Machine-learning estimates, not calculations

Calculations on the P<sub>Zr</sub>–Fe<sub>i</sub> pair in baddeleyite (zirconium(IV) oxide) with estimated hybrid DFT (HSE06) yield a pair binding energy for P<sub>Zr</sub><sup>-</sup> + Fe<sub>i</sub><sup>-</sup> ⇌ (P<sub>Zr</sub>–Fe<sub>i</sub>)<sup>2-</sup> (isolated defects minus complex) of 1.65 eV.
With ML-predicted hybrid DFT (HSE06), we obtain for the Si<sub>Ga</sub>–Zr<sub>Ga</sub> pair in cubic gallium monophosphide a pair binding energy for Fermi level at the conduction band minimum (isolated defects minus complex) of 0.48 eV.
Calculations on the Cd<sub>Al</sub>–Te<sub>As</sub> pair in cubic aluminium arsenide with surrogate hybrid DFT (HSE06) yield a pair binding energy for neutral defects (isolated defects minus complex) of 2.62 eV.
Calculations on the N<sub>P</sub>–Ta<sub>In</sub> pair in zinc blende indium monophosphide (F-43m, #216) with ML-predicted hybrid DFT (HSE06) yield a pair binding energy for N<sub>P</sub><sup>0</sup> + Ta<sub>In</sub><sup>+</sup> ⇌ (N<sub>P</sub>–Ta<sub>In</sub>)<sup>+</sup> (isolated defects minus complex) of 0.12 eV.
Calculations on the Zn<sub>W</sub>–V<sub>W</sub> pair in tungstenite (tungsten(IV) sulfide) (P6<sub>3</sub>/mmc, #194) with estimated hybrid DFT (HSE06) yield a pair binding energy for Zn<sub>W</sub><sup>0</sup> + V<sub>W</sub><sup>-</sup> ⇌ (Zn<sub>W</sub>–V<sub>W</sub>)<sup>-</sup> (isolated defects minus complex) of 1.49 eV.
With ML-predicted hybrid DFT (HSE06), we obtain for a substitutional magnesium atom next to vanadium in an interstitial position in diamond cubic elemental silicon (Fd-3m, #227) a pair binding energy for Fermi level at the conduction band minimum (isolated defects minus complex) of 1.31 eV.
With ML-hybrid DFT (HSE06), we obtain for the Li<sub>Ge</sub>–Fe<sub>i</sub> pair in rutile germanium(IV) oxide a pair binding energy for neutral defects (isolated defects minus complex) of 7.05 eV.
With ML-hybrid DFT (HSE06), we obtain for the Ti<sub>Al</sub>–K<sub>i</sub> pair in α-aluminum(III) oxide a pair binding energy for Ti<sub>Al</sub><sup>+</sup> + K<sub>i</sub><sup>+</sup> ⇌ (Ti<sub>Al</sub>–K<sub>i</sub>)<sup>2+</sup> (isolated defects minus complex) of -0.28 eV.
With estimated hybrid DFT (HSE06), we obtain for Ge on Ti's site next to Ta on Ti's site in anatase TiO2 (I41/amd) a pair binding energy for Fermi level at the conduction band minimum (isolated defects minus complex) of 0.02 eV.
With ML-estimated hybrid DFT (HSE06), we obtain for the Y<sub>In</sub>–H<sub>i</sub> pair in bixbyite diindium trioxide a pair binding energy for Y<sub>In</sub><sup>0</sup> + H<sub>i</sub><sup>+</sup> ⇌ (Y<sub>In</sub>–H<sub>i</sub>)<sup>+</sup> (isolated defects minus complex) of 0.1 eV.
Calculations on the B<sub>Ge</sub>–Fe<sub>Si</sub> pair in zinc blende Si<sub>0.5</sub>Ge<sub>0.5</sub> (ordered mixed crystal) with surrogate hybrid DFT (HSE06) yield a pair binding energy for B<sub>Ge</sub><sup>-</sup> + Fe<sub>Si</sub><sup>0</sup> ⇌ (B<sub>Ge</sub>–Fe<sub>Si</sub>)<sup>-</sup> (isolated defects minus complex) of 0.14 eV.
Calculations on the Al<sub>In</sub>–Sc<sub>Ga</sub> pair in InGaZnO<sub>4</sub> (indium gallium zinc oxide) (P2/m, #10) (ordered mixed crystal) with surrogate hybrid DFT (HSE06) yield a pair binding energy for Al<sub>In</sub><sup>+</sup> + Sc<sub>Ga</sub><sup>0</sup> ⇌ (Al<sub>In</sub>–Sc<sub>Ga</sub>)<sup>+</sup> (isolated defects minus complex) of 0.12 eV.
Calculations on the Al<sub>Si</sub>–F<sub>i</sub> pair in 3C-carborundum (F-43m, #216) with surrogate hybrid DFT (HSE06) yield a pair binding energy for Al<sub>Si</sub><sup>-</sup> + F<sub>i</sub><sup>-</sup> ⇌ (Al<sub>Si</sub>–F<sub>i</sub>)<sup>2-</sup> (isolated defects minus complex) of -0.29 eV.
Calculations on the As<sub>O</sub>–Y<sub>Hf</sub> pair in monoclinic hafnium(IV) oxide (P2<sub>1</sub>/c, #14) with estimated hybrid DFT (HSE06) yield a pair binding energy for neutral defects (isolated defects minus complex) of 2.42 eV.
Calculations on a silicon atom occupying a gallium lattice site next to vanadium in an interstitial position in wurtzite gallium mononitride with surrogate hybrid DFT (HSE06) yield a pair binding energy for neutral defects (isolated defects minus complex) of 0.29 eV.
Calculations on the Fe<sub>i</sub>–N<sub>i</sub> pair in zinc blende cadmium(II) telluride with ML-predicted hybrid DFT (HSE06) yield a pair binding energy for neutral defects (isolated defects minus complex) of 1.18 eV.
With ML-estimated hybrid DFT (HSE06), we obtain for the Al<sub>Zn</sub>–P<sub>S</sub> pair in zinc blende ZnS (F-43m, #216) a pair binding energy for neutral defects (isolated defects minus complex) of 3.47 eV.
Calculations on the N<sub>C</sub>–O<sub>C</sub> pair in C (carbon) (Fd-3m, #227) with ML-hybrid DFT (HSE06) yield a pair binding energy for N<sub>C</sub><sup>0</sup> + O<sub>C</sub><sup>0</sup> ⇌ (N<sub>C</sub>–O<sub>C</sub>)<sup>0</sup> (isolated defects minus complex) of 3.74 eV.
Calculations on the Ga<sub>O</sub>–In<sub>Ga</sub> pair in β-gallium sesquioxide (C2/m, #12) with ML-predicted hybrid DFT (HSE06) yield a pair binding energy for Ga<sub>O</sub><sup>0</sup> + In<sub>Ga</sub><sup>0</sup> ⇌ (Ga<sub>O</sub>–In<sub>Ga</sub>)<sup>0</sup> (isolated defects minus complex) of 0.21 eV.
Calculations on P on O's site next to Y on Si's site in Si2N2O (Cmc21) with ML-estimated hybrid DFT (HSE06) yield a pair binding energy for neutral defects (isolated defects minus complex) of 1.61 eV.
Calculations on the Be<sub>Mg</sub>–Ni<sub>i</sub> pair in B1 magnesium monoxide with ML-estimated hybrid DFT (HSE06) yield a pair binding energy for Fermi level at the valence band maximum (isolated defects minus complex) of 0.85 eV.
Calculations on the W<sub>Y</sub>–W<sub>Y</sub> pair in cubic yttrium sesquioxide with ML-hybrid DFT (HSE06) yield a pair binding energy for Fermi level in the middle of the gap (isolated defects minus complex) of 0.28 eV.
Calculations on the S<sub>Ge</sub>–O<sub>i</sub> pair in germanium-I with surrogate hybrid DFT (HSE06) yield a pair binding energy for S<sub>Ge</sub><sup>0</sup> + O<sub>i</sub><sup>0</sup> ⇌ (S<sub>Ge</sub>–O<sub>i</sub>)<sup>0</sup> (isolated defects minus complex) of 0.62 eV.
Calculations on the Be<sub>Zn</sub>–Na<sub>Zn</sub> pair in wurtzite zinc monoxide with estimated hybrid DFT (HSE06) yield a pair binding energy for Be<sub>Zn</sub><sup>+</sup> + Na<sub>Zn</sub><sup>-</sup> ⇌ (Be<sub>Zn</sub>–Na<sub>Zn</sub>)<sup>0</sup> (isolated defects minus complex) of 0.87 eV.